NaLiSi4N6 [P-6] by ML-HSE06 with spin-orbit coupling → estimated VBM–CBM gap 5.0 eV
Ba4SiNi3Pt2O16 [P1] by ML-HSE06 → estimated VBM–CBM gap 1.8 eV
AlSeF [P3c1, No. 158] by ML-HSE06 → estimated VBM–CBM gap 3.9 eV
K2Sc2PaSe6 (potassium scandium protactinium selenide) [C2/m, No. 12] by ML-HSE06 → estimated VBM–CBM gap 1.8 eV